Estimates, from a fitted model

# ML-estimated atomic volume [Å³]; ML-estimated Young's modulus [gigapascals]; ML-estimated linear thermal expansion coefficient [×10⁻⁶ K⁻¹]
Cs2VAgSe4: 34 19 24.7
Ca₂Sr₂As₂O: 25 90 15.4
RbMn₂AlF₁₂: 13.6 54 19.0
Na₃Ta₃Ag₃As₇: 21 62 18.5
CsInGe3O8: 15.6 90 6.4
Mn₀.₂₅Mg₀.₇₅O: 9.9 250 11.3
LiH₂Pd₃: 9.9 100 16.1
Hf2ZrP2N6: 11.9 250 6.2
Ca₂SiSnO₆: 11.7 210 8.7
Zr₀.₄Ti₀.₆O₂: 11.1 230 7.1
NaK2PSe4: 29 19 34.5
LaInTe₂O: 27 49 14.0
BInPbO₄: 13.0 100 11.0
TiTlTe: 24 71 15.8
Eu₂Mo₄S₁₅: 23 43 12.7
Pr₄Li₆Cu₃O₁₂: 11.3 160 14.5